Machine-learning estimates, not calculations

With surrogate r2SCAN+rVV10, we obtain for Cmcm LaRh(111) on Pm-3m Ti3AlN(110) a work of separation of 3.23 J/m². With surrogate r2SCAN+rVV10, we obtain for P4132 Ta3Al2C(100) on I-4 Ti3Ge(110) a work of separation of 3.72 J/m². Calculations on LuNiSb(100) [F-43m]/Ca2AsI(10-14) [R-3m] with surrogate r2SCAN+rVV10 yield a work of separation of 1.52 J/m². Calculations on NbN(10-10) [P-6m2]/Co(111) [Fm-3m] with surrogate r2SCAN+rVV10 yield a work of separation of 3.34 J/m². Calculations on P42/mnm TiO2(100) on Fm-3m KH(110) with surrogate r2SCAN+rVV10 yield a work of separation of 0.48 J/m². With surrogate r2SCAN+rVV10, we obtain for ZnV2O6(001) [C2/m]/SnS2(0001) [P-3m1] a work of separation of 0.25 J/m². With surrogate r2SCAN+rVV10, we obtain for PmPo(100) [Fm-3m]/YbIn(111) [Pm-3m] a work of separation of 1.34 J/m². Calculations on R-3m SrZrN2(10-14) on Fm-3m SrF2(110) with surrogate r2SCAN+rVV10 yield a work of separation of 0.55 J/m². With surrogate r2SCAN+rVV10, we obtain for Fdd2 Y3Ge5(010) on Fm-3m Al(100) a work of separation of 1.62 J/m². Calculations on ScNiSb(110) [F-43m]/Cu3TaTe4(110) [P-43m] with surrogate r2SCAN+rVV10 yield a work of separation of 1.15 J/m². With surrogate r2SCAN+rVV10, we obtain for MnAl(001) [P4/mmm]/SnO(001) [P4/nmm] (remark: this method failed a lab check: work of separation) a work of separation of 1.47 J/m². Calculations on PtGe2(101) [Pnnm]/CuRhO2(10-14) [R-3m] with surrogate r2SCAN+rVV10 (remark: this method failed a lab check: work of separation) yield a work of separation of 1.93 J/m². Calculations on Ta2C(0001) [P-3m1]/Hf2N2S(0001) [P-3m1] with surrogate r2SCAN+rVV10 (remark: this method failed a lab check: work of separation) yield a work of separation of 3.49 J/m². Calculations on Im-3m W(110) on P6/mmm YSi2(11-20) with surrogate r2SCAN+rVV10 yield a work of separation of 3.46 J/m². Calculations on WSe2(0001) [P63/mmc]/Fe2O3(0001) [R-3c] with surrogate r2SCAN+rVV10 yield a work of separation of 0.55 J/m². Calculations on Pm-3m YAg(100) on C2221 Y3TaO7(100) with surrogate r2SCAN+rVV10 (remark: this method failed a lab check: work of separation) yield a work of separation of 2.15 J/m². Calculations on TaN(100) [Fm-3m]/ThO2(110) [Fm-3m] with surrogate r2SCAN+rVV10 (remark: this method failed a lab check: work of separation) yield a work of separation of 1.4 J/m². Calculations on Pbam Ca2SnO4(010) on P-3m1 MgBr2(0001) with surrogate r2SCAN+rVV10 yield a work of separation of 0.32 J/m². With surrogate r2SCAN+rVV10, we obtain for HoHg(100) [Pm-3m]/ZnSiO3(110) [C2/c] (remark: this method failed a lab check: work of separation) a work of separation of 2.59 J/m². With surrogate r2SCAN+rVV10, we obtain for Ta(110) on C-ended WC(0001) (tungsten carbide structure) (remark: this method has passed no lab check, and failed one on pairs that react) a work of separation of 8.33 J/m². Calculations on NbIr3(111) [Pm-3m]/PtCoO2(0001) [R-3m] with surrogate r2SCAN+rVV10 yield a work of separation of 6.46 J/m². Calculations on BeF2(10-10) [P3121]/BaAl2O4(10-10) [P6322] with surrogate r2SCAN+rVV10 yield a work of separation of 2.02 J/m². Calculations on AuSn4(010) [Ccce]/VP(10-10) [P63/mmc] with surrogate r2SCAN+rVV10 yield a work of separation of 1.28 J/m². With surrogate r2SCAN+rVV10, we obtain for ZrB2(0001) [P6/mmm]/CuInSe2(110) [I-42d] (remark: this method failed a lab check: work of separation) a work of separation of 2.71 J/m². With surrogate r2SCAN+rVV10, we obtain for P63/mmc Tm(0001) on F-43m NiMnSb(111) a work of separation of 2.82 J/m². Calculations on Y2C3(110) [I-43d]/PbTiO3(100) [Pm-3m] with surrogate r2SCAN+rVV10 (remark: this method failed a lab check: work of separation) yield a work of separation of 2.99 J/m². With surrogate r2SCAN+rVV10, we obtain for YScO3(100) [Pnma]/BeTe(110) [F-43m] a work of separation of 1.71 J/m². With surrogate r2SCAN+rVV10, we obtain for ErSb(100) [Fm-3m]/Zr5Te6(10-11) [P-3m1] a work of separation of 0.66 J/m². With surrogate r2SCAN+rVV10, we obtain for Hf(10-11) [P63/mmc]/Sc2C(01-11) [P-3m1] a work of separation of 2.79 J/m². Calculations on P-31c Ti6O(0001) on P-31m Li2ZrF6(10-10) with surrogate r2SCAN+rVV10 (remark: this method failed a lab check: work of separation) yield a work of separation of 0.73 J/m². Calculations on CaO2(001) [I4/mmm]/TeO2(101) [P41212] with surrogate r2SCAN+rVV10 yield a work of separation of 0.67 J/m². Calculations on Tl(0001) on RuSi(110) (caesium chloride structure) with surrogate r2SCAN+rVV10 (remark: this method has passed no lab check, and failed one on pairs that react) yield a work of separation of 1.44 J/m².